Surrogate-model predictions

* Im-3m K (110) on a P4/mbm RbAlF<sub>4</sub> (001) substrate: ML-r2SCAN+rVV10 (remark: this method failed a lab check: work of separation) interfacial work of separation 0.27 J/m2
* Pm-3m VTc (100) on a Pnma Li<sub>3</sub>PO<sub>4</sub> (101) substrate: ML-r2SCAN+rVV10 (remark: this method failed a lab check: work of separation) interfacial work of separation 1.2 J/m2
* Cmcm ScGe(010) on I4/mmm Pa(110): ML-r2SCAN+rVV10 interfacial work of separation 2.33 J/m2
* Fm-3m Cu(110) on P4/mmm K2PdCl4(100): ML-r2SCAN+rVV10 (remark: this method failed a lab check: work of separation) interfacial work of separation 0.75 J/m2